Machine-learning estimates, not calculations

Pm3̄m ZrIr₃(111)/F4̄3m CdTe(100) interface
functional: estimated r²SCAN+rVV10
remark: this method failed a lab check: work of separation
work of separation: 2.1 J/m²

P42/nmc Nb4O5(100) on Fm-3m PaAs(100)
functional: estimated r²SCAN+rVV10
work of separation: 2.8 J/m²

Cmc2₁ WP₂(021)/P6/mmm TaB₂(101̄2) interface
functional: estimated r²SCAN+rVV10
work of separation: 2.9 J/m²

Pmmn RuB2(100) on Pbcn Mo2C(010)
functional: estimated r²SCAN+rVV10
work of separation: 4.5 J/m²